Machine-learning estimates for known or invented materials.

| Crystal | Space group | Case | Theory | Result |
|---|---|---|---|---|
| Zr2SnO5(001) | P2_1/c | - | ML-RPBE | adsorption energy of N by RPBE 1.84 eV |
| YZrN2(001) | P4/mmm | - | an ML model of the study of adsorption in HSE06 (starting from r2SCAN's structures) | adsorption energy of O by HSE06 -0.85 eV |
| NiIrSi(111) | F-43m | - | an ML model of the study of adsorption in HSE06+D4 (starting from r2SCAN's structures) | adsorption energy of H by HSE06+D4 -0.64 eV |
| Sr2As2O7 | C2/m | (010) surface | an ML model of the study of adsorption in HSE06+D4 (starting from r2SCAN's structures) | adsorption energy of OH by HSE06+D4 1.95 eV |
| Hf3HgC2 | P63/mmc | (10-10) surface | an ML model of the study of adsorption in HSE06+D4 (starting from r2SCAN+rVV10's structures) | adsorption energy of S by HSE06+D4 -3.21 eV |
| Mn4Tl3As4(100) | I4/mmm | - | ML-RPBE | adsorption energy of N by RPBE 0.84 eV |
| Dy2CoGa6(331) | Fm-3m | - | ML-RPBE | adsorption energy of N by RPBE -0.40 eV |
| TcGaB(110) | Cmcm | - | ML-r2SCAN | adsorption energy of OH by r2SCAN -0.71 eV |
| HfS3(11-2) | P2_1/m | - | ML-r2SCAN | adsorption energy of F by r2SCAN 0.20 eV |
| B4Ga2O9 | P21/c | (11-1) surface | an ML model of the study of adsorption in HSE06+D4 (starting from r2SCAN's structures) | adsorption energy of H by HSE06+D4 0.68 eV |
| Fe10SnP3(0001) | P-3m1 | - | ML-RPBE | adsorption energy of OH by RPBE -0.19 eV |
| Y3TlIn3BiTe9S3 | R3m | (11-20) surface | ML-RPBE | adsorption energy of H by RPBE 0.15 eV |
| Ta2NiGa3(10-10) | P6_3/mmc | - | ML-RPBE | adsorption energy of N by RPBE -1.67 eV |
| Y2Zr2O7(001) | C2/m | - | an ML model of the study of adsorption in HSE06+D4 (starting from r2SCAN's structures) | adsorption energy of H by HSE06+D4 1.21 eV |
| Al4MoAs5Se2(001) | P2_1 | - | ML-RPBE | adsorption energy of OH by RPBE -0.43 eV |
| MgRh2Sb | Fm-3m | (311) surface | an ML model of the study of adsorption in HSE06 (starting from r2SCAN's structures) | adsorption energy of N by HSE06 0.89 eV |